Formula & Functional & Remark & ΦBn [eV] \\
\hline
Fm-3m CoSi2(110) on F-43m CdS(111)A & ML-r2SCAN+rVV10 with HSE06 band edges & this method failed a lab check & 0.51 \\
wurtz-kesterite Ag2ZnSiS4(010) contacted by hexagonal NbB2(10-11) & ML-r2SCAN+rVV10 with HSE06 band edges & this method failed a lab check & 1.24 \\
cubic Li2Te(110) contacted by NbH2(101) (I4/mmm), lattice match 3 & ML-r2SCAN+rVV10 with HSE06 band edges & this method failed a lab check & 1.16 \\
I4/mcm TiSb2(110) on Fd-3m Si(100) & ML-r2SCAN+rVV10 with HSE06 band edges & this method failed a lab check & 0.52 \\
α-SrTa2O6(100) contacted by fcc Pd(110) & ML-r2SCAN+rVV10 with HSE06 band edges & this method failed a lab check & 1.10 \\
I41md NbP(001) on I4/mmm Ba2SnO4(001) & ML-r2SCAN+rVV10 with HSE06 band edges & this method failed a lab check & 0.32 \\
P63/mmc Nb2AlC(0001) on I4/mmm Ba2HfS4(110) & ML-r2SCAN+rVV10 with HSE06 band edges & this method failed a lab check & -0.57 \\
orthorhombic CaSO4(100) contacted by tetragonal CuAl2(110) & ML-r2SCAN+rVV10 with HSE06 band edges & this method failed a lab check & 2.89 \\
hexagonal Li3As(10-11) contacted by orthorhombic Ir2Si(100) & ML-r2SCAN+rVV10 with HSE06 band edges & this method failed a lab check & 0.26 \\
trigonal AlPO4(0001) contacted by tetragonal Sn(100) & ML-r2SCAN+rVV10 with HSE06 band edges & this method failed a lab check & 3.51 \\
hexagonal MoSe2(0001) contacted by trigonal Sb2Te(0001) & ML-r2SCAN+rVV10 with HSE06 band edges & this method failed a lab check & 0.49 \\
Pm-3m TmMg(110) on Pnma BaSi2O5(100) & ML-r2SCAN+rVV10 with HSE06 band edges & this method failed a lab check; 4f levels left out & 0.71 \\
P4/mmm MnPt(101) on Fm-3m BaTe(100), fit 2 & ML-r2SCAN+rVV10 with HSE06 band edges & this method failed a lab check & 0.50 \\
monoclinic LaTaO4(001) contacted by cubic BaNbO3(111) & ML-r2SCAN+rVV10 with HSE06 band edges & this method failed a lab check & 0.84 \\
cubic Lu2O3(100) contacted by fcc Al(110) & ML-r2SCAN+rVV10 with HSE06 band edges & this method failed a lab check & 1.39 \\
I4/m Nb5Te4(110) on P-3m1 Mg3Nb6O11(11-20) & ML-r2SCAN+rVV10 with HSE06 band edges & this method failed a lab check & 0.60 \\
Pm-3m Pd3Sn(111) on Fm-3m ZrO2(110), fit 2 & ML-r2SCAN+rVV10 with HSE06 band edges & this method failed a lab check & 2.11 \\
Ccce AuSn4(110) on Immm RbO(011) & ML-r2SCAN+rVV10 with HSE06 band edges & this method failed a lab check & 2.63 \\
hexagonal AlN(10-10) contacted by fcc Rh(100) & ML-r2SCAN+rVV10 with HSE06 band edges & this method failed a lab check & 3.35 \\
tetragonal SnO2(110) contacted by cubic CoSi(100) & ML-r2SCAN+rVV10 with HSE06 band edges & this method failed a lab check & -0.17 \\
tetragonal Ba2ZrO4(001) contacted by orthorhombic Ag3Sn(001) & ML-r2SCAN+rVV10 with HSE06 band edges & this method failed a lab check & 1.77 \\
fluorite CaF2(111) contacted by rhombohedral NiS(10-11) & ML-r2SCAN+rVV10 with HSE06 band edges & this method failed a lab check & 4.37 \\
orthorhombic Ba2ZnSb2(110) contacted by hexagonal NbAu2(10-10) & ML-r2SCAN+rVV10 with HSE06 band edges & this method failed a lab check & 0.15 \\
cubic BeSe(110) contacted by cubic LuS(100) & ML-r2SCAN+rVV10 with HSE06 band edges & this method failed a lab check & 0.92 \\
tetragonal LaCuOS(102) contacted by cubic ScSb(100), lattice match 3 & ML-r2SCAN+rVV10 with HSE06 band edges & this method failed a lab check & 1.58 \\
Pm-3m TmIn3(100) on Fm-3m SrSe(100) & ML-r2SCAN+rVV10 with HSE06 band edges & this method failed a lab check; 4f levels left out & 0.39 \\
wurtz-kesterite Ag2ZnSiS4(010) contacted by cubic ZrIr3(110) & ML-r2SCAN+rVV10 with HSE06 band edges & this method failed a lab check & 1.42 \\
cubic CdF2(110) contacted by β′-TaRu(110) & ML-r2SCAN+rVV10 with HSE06 band edges & this method failed a lab check & 0.07 \\
orthorhombic Ba2ZnSb2(010) contacted by tetragonal TiAl(101) & ML-r2SCAN+rVV10 with HSE06 band edges & this method failed a lab check & 0.11 \\
cubic PbS(111) contacted by rutile RuO2(101) & ML-r2SCAN+rVV10 with HSE06 band edges & this method failed a lab check & 0.51 \\
rhombohedral YOF(0001) contacted by cubic SrPd2(110) & ML-r2SCAN+rVV10 with HSE06 band edges & this method failed a lab check & 2.02 \\
orthorhombic Si2N2O(100) contacted by tetragonal NbP(001) & ML-r2SCAN+rVV10 with HSE06 band edges & this method failed a lab check & 3.82 \\